According to ML-r²SCAN, the (110) surface plane of Ra$_{3}$S(CS$_{4}$) (space group I4/mcm, #140) has a surface energy σ of 0.4 J/m².

At the ML-r²SCAN+rVV10 with HSE06 band edges level, the F$_\text{Se}$ defect in ordered AgInTe$_{0.5}$Se$_{1.5}$ (space group C2, #5) (remark: further charges may be stable) shows a (0/+) thermodynamic transition level above the valence band edge of 0.9 eV.

At the ML-HSE06 level, RaAl2O4 (space group Fd-3m) shows an ε$_{inf}$ of 3.1.

At the ML-r²SCAN level, La$_{2}$AgIn$_{3}$ (space group Pmm2, #25) shows a shear elastic modulus of 33 GPa.